Rough figures, taken from calculations and perturbed at random

* c-indium(III) oxide, H_i–Mo_In center: approximate HSE06 transition level above valence band (+4/+3) 1.94 eV
* Y3Al5O12 (space group Ia-3d), Zn migration by the interstitial mechanism, garnet, charge +2: approximate r²SCAN migration barrier (in all three dimensions) 0.27 eV
* CaF2 (calcium fluoride) (space group No. 225), O_F–Na_Ca center: approximate HSE06 (remark: the host may rearrange around Na_Ca–O_F(0); the host may rearrange around O_F(+1)) binding energy (positive if they attract) (Na_Ca(-1) + O_F(+1) → Na_Ca–O_F(0)) 1.29 eV
* Si2N2O (space group Cmc21), F on O's site next to a vacancy of O: approximate HSE06 binding energy (positive if they attract) (F_O(+1) + v_O(0) → F_O–v_O(+1)) 0.23 eV
* beta-gallium(III) oxide (space group No. 12), O_i–Al_Ga center: approximate HSE06 (remark: the host may rearrange around Al_Ga–O_i(+2)) binding energy (positive if they attract) (Al_Ga(0) + O_i(+1) + h⁺ → Al_Ga–O_i(+2)) 0.67 eV
* 2H-MoS2 (space group P63/mmc), Ti on Mo's site next to a vacancy of Mo: approximate HSE06 binding energy (positive if they attract) (Ti_Mo(0) + v_Mo(0) → Ti_Mo–v_Mo(0)) 0.86 eV
* m-zirconium dioxide, V_Zr–Ge_Zr center: approximate HSE06 (remark: the host may rearrange around Ge_Zr–v_Zr(0); the host may rearrange around Ge_Zr–v_Zr(-2)) transition level above valence band (0/-2) 2.06 eV
* β-silicon nitride, O_i–V_Si center: approximate HSE06 (remark: the host may rearrange around v_Si–O_i(-5); v_Si–O_i(-5) may not be converged; v_Si–O_i can rearrange into a lower defect; v_Si can rearrange into a lower defect; the host may rearrange around O_i(-2)) binding energy (positive if they attract) (v_Si(-3) + O_i(-2) → v_Si–O_i(-5)) -1.06 eV
* W (space group Im-3m), Ni migration by the vacancy mechanism, bcc, on W's site, paired with a vacancy of W: approximate r²SCAN migration barrier (in all three dimensions) 1.53 eV
* ferroelectric orthorhombic hafnia, La_Hf–La_Hf center: approximate HSE06 (remark: the host may rearrange around La_Hf–La_Hf(+1); the host may rearrange around La_Hf(+1)) binding energy (positive if they attract) (La_Hf(0) + La_Hf(+1) → La_Hf–La_Hf(+1)) 0.56 eV
* 2H-WSe2 (space group P63/mmc), P on Se's site next to a vacancy of Se: approximate HSE06 (remark: P_Se–v_Se(-2) has its parts in two layers) transition level above valence band (-1/-2) 0.77 eV
* α-quartz silicon dioxide, O_i–P_Si center: approximate HSE06 transition level above valence band (+1/0) 2.82 eV